Estimated by a model fitted to DFT

formula & functional & remark & W$_{sep}$ [J m-2] \\
\hline
B2 TiTc(110) on a cubic NaCl(100) substrate & ML-predicted r2SCAN+rVV10 & this method failed a lab check: work of separation & 0.31 \\
cubic YH$_2$(110) on a CsCl-type NdHg(100) substrate & ML-predicted r2SCAN+rVV10 & - & 1.91 \\
Fm-3m BaF2(111) on P63/mmc AgCoO2(0001) & ML-predicted r2SCAN+rVV10 & - & 0.46 \\
α-BiTaO$_4$(010) on a layered LiNbO$_2$(0001) substrate & ML-predicted r2SCAN+rVV10 & - & 1.41 \\
orthorhombic ZnGeN$_2$(100) on an orthorhombic Ca$_2$SiO$_4$(110) substrate & ML-predicted r2SCAN+rVV10 & - & 1.09 \\
Pm-3m NdZn(100) on Ibam Ti6Ge5(010) & ML-predicted r2SCAN+rVV10 & - & 2.67 \\
cubic TiRu(110) on a trigonal PtS$_2$(0001) substrate & ML-predicted r2SCAN+rVV10 & this method failed a lab check: work of separation & 2.54 \\
Pm-3m BaSnO3(100) on Immm RbO(001) & ML-predicted r2SCAN+rVV10 & - & 0.75 \\
P63/mmc Pt2B(0001) on Pm-3n Nb3Sn(111) & ML-predicted r2SCAN+rVV10 & - & 3.91 \\
cubic Ir(111) on a cubic Na$_2$Se(111) substrate & ML-predicted r2SCAN+rVV10 & this method failed a lab check: work of separation & 0.83 \\
P4/nmm InBi(001) on Fm-3m TiC(100) & ML-predicted r2SCAN+rVV10 & - & 0.65 \\
hexagonal LaGa$_2$(0001) on a cubic LiZn(111) substrate & ML-predicted r2SCAN+rVV10 & - & 2.16 \\
BaO-terminated BaZrO$_3$(001) with an Au(001) overlayer & ML-predicted r2SCAN+rVV10 & this method failed a lab check: a work of adhesion's change between two substrates & 0.85 \\
Pm-3m ScAl3(111) on P63/mmc Pm(0001) & ML-predicted r2SCAN+rVV10 & - & 2.34 \\
R-3m Ba3Nb2O8(01-12) on Pm-3m BaSnO3(110) & ML-predicted r2SCAN+rVV10 & - & 1.44 \\
rhombohedral InF$_3$(01-12) on a hexagonal ScAl$_3$C$_3$(0001) substrate & ML-predicted r2SCAN+rVV10 & - & 2.37 \\
R-3 Pd20Te7(01-12) on Pm-3m FeCo(110) & ML-predicted r2SCAN+rVV10 & - & 2.85 \\
Fm-3m Cu(110) on Pnma MoGe2(001) & ML-predicted r2SCAN+rVV10 & - & 3.05 \\
V(110) on LiTaO3(11−20) (lithium niobate structure) & ML-predicted r2SCAN+rVV10 & this method failed a lab check: a work of adhesion's change between two substrates & 2.83 \\
cubic SrTl(110) on a cubic SrF$_2$(111) substrate & ML-predicted r2SCAN+rVV10 & this method failed a lab check: work of separation & 0.51 \\
cubic CoSi$_2$(111) on an antiperovskite Na$_3$OCl(100) substrate & ML-predicted r2SCAN+rVV10 & this method failed a lab check: work of separation & 1.62 \\
orthorhombic antiperovskite Sr$_3$SiO(100) on an orthorhombic Ag$_2$BaSnS$_4$(001) substrate & ML-predicted r2SCAN+rVV10 & - & 1.42 \\
CsCl-type TmTl(110) on a tetragonal Nb$_5$Ge$_3$(211) substrate & ML-predicted r2SCAN+rVV10 & - & 2.52 \\
I4/mmm TiH2(101) on Immm Nb3B4(001) & ML-predicted r2SCAN+rVV10 & - & 3.16 \\